I on Te's site in RhGeTe (Pbca) (in the growth that favours it most) was studied in ML-r2SCAN with HSE06 band edges (remark: further charges may be stable), where its formation energy with Fermi level in mid gap equals 1.19 eV.